Estimated by a model fitted to DFT

P6/mmm YbSi2(11-21) on P4/nmm ZrS(001) / surrogate r²SCAN+rVV10 / work of separation: 0.97 J m-2